# Properties predicted by machine learning for possibly hypothetical materials (not calculations)

Eu₄As₂O (I4/mmm) was studied in ML-r²SCAN+rVV10, where its reflectivity for light of wavelength 450 nm equals 30.4 %. Within ML-HSE06, La₆NiAu₄PdO₁₈ (I4/mmm) is found to have a magnetization M of 0.001 μB/atom. Within ML-r²SCAN+rVV10, a tetragonal MoO₂(001)/trigonal Zr₅Te₆(11-20) junction is found to have a work function of MoO₂ minus that of Zr₅Te₆ of 0.44 eV. Sb₂AgS₃ (I4/mmm) was studied in ML-r²SCAN+rVV10, where its atomisation energy per atom including spin-orbit effects equals 3.12 eV/atom.